A fitted model's guesses for possibly hypothetical materials (not first-principles results):

When Sr5La5Pt2Rh4O4 (I-42m) is calculated with ML-r2SCAN, the plasma energy ħω_p is 2.36 eV.

We ran ML-r²SCAN+rVV10 on LiTlPo (P4/nmm) and found that its m$_{e}$* is 0.239 m_0.